Neural-network predictions for known or invented materials (not calculations):

When BiMgSe₂F (P4/nmm) is calculated with ML-r²SCAN+rVV10 (remark: without LO-TO splitting), the ω_max(Γ) is 378 cm^-1.
We ran ML-r²SCAN on the dilute limit of Sc doping in Ti (P6₃/mmc) and found that its E_sol relative to the pure solute element is 0.44 eV.
We ran an ML model of a dielectric-dependent hybrid with spin–orbit coupling on the NaTaO₃/KTaO₃ interface, strained to PbZrO₃ (001) (remark: this method failed a lab check) and found that its valence band offset ΔE_v (positive if lower in KTaO₃) is 0.04 eV.
When La2InGaFe2NiO10 (P-1) is calculated with ML-r²SCAN+U, the shear elastic modulus is 69 GPa.
When N on O's site in ZnV2O6 (C2/m) (in the growth that favours it most) is calculated with ML-r²SCAN with HSE06 band edges (remark: further charges may be stable), the E_form (E_F at midgap) is 3.69 eV.
When a neutral barium vacancy defect in Ga₂Ba (Imma) (Ba-rich) is calculated with ML-r²SCAN, the defect formation enthalpy ΔH_f is 2.13 eV.
We ran ML-r²SCAN+rVV10 with HSE06 band edges on I4/m Ti5Te4(110) on Fd-3m La2Hf2O7(110) (remark: this method failed a lab check) and found that its E_c − E_F at the interface is 1.66 eV.
We ran ML-r²SCAN+rVV10 with HSE06 band edges on monoclinic ZrS₃(001) on rhombohedral Sb₂Se₃(0001) and found that its valence band offset ΔE_v (positive if lower in Sb₂Se₃) is -1.53 eV.